All values below are estimates from a machine-learned model of what the named method would give, not calculations or measurements. Some random noise has been added.

We report the ML-predicted r²SCAN work of adhesion (energy per area to part the interface into relaxed surfaces, leaving the impurity where the energy is lower) for the Rh(111)/FeSi-type CoSi(001) junction incorporating sulfur at an areal density of 6.3 nm^-2 (remark: not checked against measurements) as 0.9 J/m^2.
The binding energy (positive if they attract) (between neutral defects) obtained with ML-predicted HSE06 for As on B's site next to Co on B's site in BN (F-43m) is 1.15 eV.
ML-predicted r²SCAN puts the relaxed film-substrate work of separation for the Ag(111)/W5Si3-type Mo5Si3(101) boundary decorated with chlorine at 2/3 monolayer coverage (remark: not checked against measurements) at 0.47 J/m^2.
For reference, the ML-predicted r2SCAN+rVV10 work of separation after relaxation for the W(110)/orthorhombic perovskite-type LaScO3(100) junction incorporating boron at a dose of 1.1e15 cm^-2 (remark: this method failed a lab check: a work of adhesion's change between two substrates) is about 2.2 J/m^2.
Evaluating the binding energy (neutral defects, isolated defects minus complex) for a Co–Co defect pair (Co$_\text{i}$–Co$_\text{Si}$) in zinc-blende Si$_{0.5}$Ge$_{0.5}$ (F-43m, ordered mixed crystal) with ML-predicted HSE06 gives 2.0 eV.
Checked the ML-predicted HSE06 complex binding energy for neutral pair from neutral constituents (positive means attraction) for a vacancy of As next to interstitial Pd in cubic BAs (F-43m) and got 5.4 eV.
Next is a nitrogen–chlorine defect pair (Nᵢ–Cl_O) in rutile germania (P4₂/mnm, no. 136), where ML-predicted HSE06 puts the binding energy (positive if they attract) (between neutral defects) at 1.7 eV.
In ML-predicted HSE06, the binding energy of the complex (neutral pair from neutral constituents, positive if bound) associated with the Mg_Ge–Ag_Si pair in zinc-blende Si0.5Ge0.5 (F-43m, ordered mixed crystal) is 1.4 eV.
When an extra oxygen atom on the monolayer and copper substituting for Te in adjacent positions in the single-layer MoTe2 lattice is treated with ML-predicted HSE06, the defect binding energy (pair and separate parts all uncharged, positive means bound) is 1.6 eV.
Next is single-layer WSe2 in which a vacant Se site has captured an extra boron atom on the monolayer, where ML-predicted HSE06 puts the association energy (energy released on pairing, with all species neutral) at about 3.64 eV.
Applied to substitutional copper paired with substitutional boron in germanium, ML-predicted HSE06 gives the binding energy (positive if they attract) (between neutral defects) as -0.24 eV.
Density functional theory with ML-predicted HSE06 puts the binding energy E<sub>b</sub> for neutral pair from neutral constituents (positive means attraction) for a pair made of silicon-site silver and silicon-site scandium in zinc-blende SiGe (F-43m, ordered mixed crystal) at 1.2 eV.
The bulk-to-interface segregation energy for a single selenium atom replacing Si at the interface of Si(110) with an overlayer of Pd (fcc) (remark: an idealized interface), according to ML-predicted r²SCAN, is -2.2 eV.
The ML-predicted r2SCAN+rVV10 data give the relaxed work of adhesion for the Ru(0001)/B-terminated aluminium diboride-type HfB2(0001) stack with 11.8 boron atoms per square nanometre between the layers (remark: this method has passed no lab check, and failed one on pairs that react) as 3.9 J/m^2.
Based on ML-predicted r²SCAN, the segregation energy (energy change on moving the dopant from inside the semiconductor to its most stable interface site) for a single niobium interstitial at the interface of Si(110) with an overlayer of PtGe2 (CaCl2 type) (remark: an idealized interface) is estimated at about -2.4 eV.
